Y5Ge3/H-terminated diamond(110) Schottky junction | ML-r2SCAN with HSE06 band edges (remark: this method failed a lab check) | electron barrier: 4.12 eV
NbSi2 on ZnTe(110) | ML-r2SCAN with HSE06 band edges (remark: this method failed a lab check) | electron barrier: 1.20 eV
ScIr on Si(001), with segregated Bi | ML-r2SCAN with HSE06 band edges (remark: this method failed a lab check) | electron barrier: 0.19 eV
Zn/β-Ga2O3(-201) Schottky junction | ML-r2SCAN with HSE06 band edges (remark: this method failed a lab check) | electron barrier: 0.23 eV
HfCo/AlGaN2(10-10) Schottky junction | ML-r2SCAN with HSE06 band edges (remark: this method failed a lab check) | electron barrier: 1.44 eV
HfZn2/α-Ga2O3(0001) Schottky junction | ML-r2SCAN with HSE06 band edges (remark: this method failed a lab check) | electron barrier: 0.13 eV
MgAu/Ge(100) Schottky junction | ML-r2SCAN with HSE06 band edges (remark: this method failed a lab check) | electron barrier: 0.55 eV
ScPt3/diamond(110) Schottky junction | ML-r2SCAN with HSE06 band edges (remark: this method failed a lab check) | electron barrier: 4.22 eV
ZrNi2Si2 on Si(110), with segregated Ti | ML-r2SCAN with HSE06 band edges (remark: this method failed a lab check) | electron barrier: 0.44 eV
TiSb/InGaP2(110) Schottky junction | ML-r2SCAN with HSE06 band edges (remark: this method failed a lab check) | electron barrier: 0.73 eV
Er5Si3 on Si(001), with segregated Ir | ML-r2SCAN with HSE06 band edges (remark: this method failed a lab check; 4f levels left out) | electron barrier: 0.26 eV
CaMg2/GaAs(110) Schottky junction | ML-r2SCAN with HSE06 band edges (remark: this method failed a lab check) | electron barrier: 0.45 eV
Ta2C/AlSb(110) Schottky junction | ML-r2SCAN with HSE06 band edges (remark: this method failed a lab check) | electron barrier: 0.73 eV
TiIr/Si(111) Schottky junction | ML-r2SCAN with HSE06 band edges (remark: this method failed a lab check) | electron barrier: 0.40 eV
ErPt2/6H-SiC(000-1) Schottky junction | ML-r2SCAN with HSE06 band edges (remark: this method failed a lab check; 4f levels left out) | electron barrier: 0.88 eV
Ni2Ge on Si(110), with segregated Te | ML-r2SCAN with HSE06 band edges (remark: this method failed a lab check) | electron barrier: 0.24 eV